rhombohedral RhInO3 (R3m, rhombohedral) by ML-r²SCANh -> static dielectric constant κ 11.3
ScPaNb2O9 (P-1) by ML-r2SCAN meta-GGA -> static dielectric constant κ 29.0
tetragonal Sc3Y3Gd10O24 (P-421m, tetragonal) by ML-r2SCAN meta-GGA -> static dielectric constant κ 16.8
orthorhombic NbAgRb2S4 (Fddd, orthorhombic) by ML-r²SCAN and r²SCAN+rVV10 -> static dielectric constant κ 6.9
Tm2O3 (P21/c) by ML-r2SCAN meta-GGA -> static dielectric constant κ 16.5
triclinic NbTaBaO6 (P-1, triclinic) by ML-r²SCANh -> static dielectric constant κ 15.6
Y2Co3NiF20 (Cm) by ML-r²SCAN+U and HSE06 -> static dielectric constant κ 6.8
tetragonal InNaSiS4 (I-4, tetragonal) by ML-r2SCAN meta-GGA -> static dielectric constant κ 8.1
trigonal Sc2NiO4 (P3m1, trigonal) by ML-r²SCAN+U and HSE06 -> static dielectric constant κ 14.5
orthorhombic InFeSr2O5 (Imma, orthorhombic) by ML-r²SCAN+U and HSE06 -> static dielectric constant κ 16.6
orthorhombic Tl2GeS3 (Cmc21, orthorhombic) by ML-HSE06+D3 -> static dielectric constant κ 19.8
Li3Bi(CO3)3 (Ama2) by ML-r²SCAN and HSE06 -> static dielectric constant κ 10.8
monoclinic RhNaSe2 (C2, monoclinic) by ML-HSEsol -> static dielectric constant κ 14.8
trigonal Mg2BaP2 (P-3m1, trigonal) by ML-r²SCAN and r²SCAN+rVV10 -> static dielectric constant κ 13.8
orthorhombic Rb2CsAs3P3O15 (P212121, orthorhombic) by ML-r²SCAN+U and HSE06 -> static dielectric constant κ 6.27
orthorhombic CdRbCl3 (Pnma, orthorhombic) by ML-r²SCAN and r²SCAN+rVV10 -> static dielectric constant κ 7.0
triclinic Be4La3SmO10 (P1, triclinic) by ML-r2SCAN meta-GGA -> static dielectric constant κ 26.4
monoclinic C3H9BF3P (P21/m, monoclinic) by ML-r²SCAN and r²SCAN+rVV10 -> static dielectric constant κ 3.62
MnCoNbO6 (Cm) by ML-r²SCAN+U and HSE06 -> static dielectric constant κ 19.7
monoclinic GaLiGe2Se3S3 (Cc, monoclinic) by ML-r²SCAN and PBEsol+U -> static dielectric constant κ 8.9
hexagonal Na2CO3 (P63/mmc, hexagonal) by ML-r²SCAN0 -> static dielectric constant κ 5.19
rhombohedral CdP (R3m, rhombohedral) by ML-r2SCAN meta-GGA -> static dielectric constant κ 18.4
Ba4Nb2WO12 (R-3m) by ML-r2SCAN meta-GGA -> static dielectric constant κ 54.9
rhombohedral Tl8Zr3P3C2O20 (R3, rhombohedral) by ML-r²SCAN+U, with HSE06's ε∞ -> static dielectric constant κ 20.9